Machine-learning estimates for known or invented materials (not calculations).

ML-r2SCAN+rVV10 with HSE06 band edges gives P-6m2 MoP(10-11) on I-42d CuPN2(100) (remark: this method failed a lab check) an n-type Schottky barrier of 2.2 eV.
ML-r2SCAN+rVV10 with HSE06 band edges predicts that the Fm3̄m Pt(110)/P4̄m2 AlInAs₂(100) [zincblende (110)] contact (remark: this method failed a lab check) has an n-type Schottky barrier of 0.7 eV.
ML-r2SCAN+rVV10 with HSE06 band edges gives the Fm3̄m ZrN(100)/Cmcm InBr(010) contact (remark: this method failed a lab check) an n-type Schottky barrier of -0.1 eV.
ML-r2SCAN+rVV10 with HSE06 band edges gives the P6₃/mmc C(0001)/Fm3̄m Rb₂SnCl₆(111) contact (remark: this method failed a lab check) an n-type Schottky barrier of 0.6 eV.